Values estimated by a neural network for materials that may not exist.

Q: What does ML-r2SCAN give for Sn4As3 on α-Ga2O3(0001)?
A: The interface energy per unit area is 1.01 J/m2.